Ag4AlVO6 (Pmn2_1); ML-r²SCAN; estimated band gap 1.00 eV
RaSrUO4 (I4mm); ML-r²SCAN; estimated band gap 0.47 eV
SrMg2(PO4)2 (P2_1/c), Sr-on-Mg antisite (SrMg); ML-DD-RSH-CAM (remark: further charges may be stable); (+/0) thermodynamic transition level above the valence band edge 2.46 eV
AlGaAs2 (100) (P-4m2) [zincblende (110)]/BaS (100) (Fm-3m) heterojunction; ML-r2SCAN+rVV10 with HSE06 band edges; valence band offset Ev(AlGaAs2) − Ev(BaS) 1.45 eV